Estimates, from a fitted model

For each compound: ML-estimated high-frequency dielectric constant; ML-estimated total thermal conductivity [W/m·K]; ML-estimated E_g [eV]
RbAl6Fe4Mo2O20 is 3.63, 2.91, 1.9
CsFe(WO4)2 is 3.53, 2.25, 2.6
Cd0.95Mn0.05Br2 is 3.96, 1.27, 4.4
MnS2Tl2 (#72) is 8.0, 0.86, 1.5
TiBaTeO6 is 3.61, 3.29, 3.3
Ho2Te3 is 9.9, 1.36, 1.0
NiN2 is 10.2, 31.9, 1.5
Al0.67In0.33N is 4.73, 20.2, 3.5
Hg0.92Mg0.08Te is 13.0, 0.90, 0.21
BaY3FeF14 is 2.28, 1.85, 4.4
Al0.64In0.13Mn0.0046Ga0.2254N is 4.58, 13.5, 3.9
Ba2Mg2Fe12S22 is 8.7, 2.75, 0.50
BaNaBr3 is 3.00, 0.62, 6.2
In0.05Ga0.95As is 11.0, 17.0, 1.3
Hg6Zn4SeS9 is 7.1, 0.80, 1.4
Cd0.98Zn0.02O is 5.3, 6.1, 2.5